HfMn2ZnGa5Ni2 in P4/mmm by ML-r²SCAN -> plasmonic quality −ε1/ε2 at 633 nm 0.06
Sr5Ga2Fe5 in C2/m by ML-r²SCAN -> plasmonic quality −ε1/ε2 at 633 nm 0.14
Al4Au3PdY2 in P-4m2, no. 115 by ML-r²SCAN -> plasmonic quality −ε1/ε2 at 633 nm 0.63
CuRh4FeSi2 in P4/mmm, no. 123 by ML-r²SCAN -> plasmonic quality −ε1/ε2 at 633 nm 0.00
In2PtMg8 in Immm, no. 71 by ML-r²SCAN -> plasmonic quality −ε1/ε2 at 633 nm 0.43
Rh4Ge3Hf in P4/mmm, no. 123 by ML-r²SCAN -> plasmonic quality −ε1/ε2 at 633 nm 0.00
Au4Ag3Ni2Ga2N in Cmcm, no. 63 by ML-r²SCAN -> plasmonic quality −ε1/ε2 at 633 nm 0.38
NiCuGa in Cm by ML-r²SCAN -> plasmonic quality −ε1/ε2 at 633 nm 0.39
AlMoVTi in P-43m, no. 215 by ML-r²SCAN -> plasmonic quality −ε1/ε2 at 633 nm 0.03
Tc4PrAs2 in Cmmm, no. 65 by ML-r²SCAN -> plasmonic quality −ε1/ε2 at 633 nm 0.00
Mo4W3Fe in Pmmm, no. 47 by ML-r²SCAN -> plasmonic quality −ε1/ε2 at 633 nm 0.04
Ni4MgY2Si3 in P-4m2, no. 115 by ML-r²SCAN -> plasmonic quality −ε1/ε2 at 633 nm 0.23
Cu2La2Se in R-3m, no. 166 by ML-r²SCAN -> plasmonic quality −ε1/ε2 at 633 nm 0.44
WFe5Al7Ca4 in I4/mmm, no. 139 by ML-r²SCAN -> plasmonic quality −ε1/ε2 at 633 nm 0.11
RhTa2Pt5 in Pbam, no. 55 by ML-r²SCAN -> plasmonic quality −ε1/ε2 at 633 nm 0.00
GaPtNi6 in P4/mmm, no. 123 by ML-r²SCAN -> plasmonic quality −ε1/ε2 at 633 nm 0.59